Approximate values: calculated results with some random noise added.

Method: approximate HSE06; property: barrier to long-range migration in three dimensions; structure: Ca hopping between interstitial positions in diamond-cubic C (doubly positive, unpaired electrons: 2) (remark: In r2SCAN a form with the displaced host atom further from the guest, or the host further rearranged, lies up to 0.6 eV below the lowest compact form; If the spin changes on the way, to 0 unpaired electrons, the barrier in r2SCAN could be as low as 2.29 eV, or lower if opposite spins part; If the spin changes on the way, to 0 unpaired electrons, the barrier in HSE06 could be as low as 2.50 eV, or lower if opposite spins part); value: about 2.52 eV.
Checked the approximate HSE06 interface segregation energy E_seg with respect to bulk Ge for Mg substituting for Ge or Si at the Ge/Si(110) heterointerface (1.59×10¹⁴ per cm²) and got about 0.07 eV.
With approximate r²SCAN, the migration barrier E_m in the [0 0 1] direction for H hopping between interstitial positions in rutile TiO2 (singly positive) (remark: The test that the top is a first-order saddle didn't settle) is 1.1 eV.
If approximate r²SCAN is used for AuMo/a-Al2O3 (remark: a learned potential made the glass), the resulting ideal work of separation with unrelaxed surfaces is about 0.6 J/m^2.
